Approximate values from a learned model for materials that may not exist (not first-principles results):

With an ML model of a dielectric-dependent hybrid + spin-orbit coupling, we obtain for the SrSnO3–SrHfO3 heterointerface (substrate: KTa0.5Nb0.5O3(001)) (remark: this method failed a lab check) an Ec(SrHfO3) - Ec(SrSnO3) of 2.11 eV. With ML-HSE06, we obtain for the point defect Fe_Sn in MgO3Sn2 [Pnma, no. 62] (remark: further charges may be stable) a trap level Et − Ev (0/-) of 1.38 eV. Calculations on Zn2AlO2N [Cmc21] with ML-r2SCAN (remark: without LO-TO splitting) yield an ω_max(Γ) of 771 cm-1. With ML-r2SCAN, we obtain for BaSnGa [I41md] a K0 of 40.6 GPa. Calculations on the Bi(0001)/N-terminated Ti3AlN(111) interface with ML-r2SCAN+rVV10 (remark: this method failed a lab check) yield a work of separation W_sep of 0.93 J/m^2. Calculations on AuBa3Mn [Pnma, no. 62] with ML-r2SCAN yield a K0 of 17.7 GPa. With ML-r2SCAN, we obtain for a-SiO2/(Cs,Bi)Ox/a-HfO2 (Cs:Bi = 75:25 in the interlayer) (remark: a learned potential made the glass; this method failed a lab check; the HfO2 is largely crystalline) a Vth shift of -1.949 V. Calculations on Er2Si3Se7S [P21/m] with ML-r2SCAN+rVV10 yield a shear modulus of elasticity of 20.5 GPa.